Estimates from a network trained on simulations for possibly hypothetical materials (not calculations)

We ran ML-r2SCAN+rVV10 with HSE06 band edges on Pa-3 ZnSe2(110) on Pca21 Bi2MoO6(100) and found that its barrier height for holes going from ZnSe2 to Bi2MoO6 is 2.44 eV.

When P63mc InN(10-10) on Cmcm InI(010) is calculated with ML-r2SCAN+rVV10 with HSE06 band edges, the barrier height for holes going from InN to InI is -1.07 eV.

We ran ML-r2SCAN+rVV10 with HSE06 band edges on SnSe(010) (Cmcm) grown on Mg2Ge(110) and found that its barrier height for holes going from SnSe to Mg2Ge is -0.34 eV.

When AuBr(001) grown on rhombohedral BaTiO3(11-20), lattice match 2 is calculated with ML-r2SCAN+rVV10 with HSE06 band edges, the barrier height for holes going from AuBr to BaTiO3 is 1.11 eV.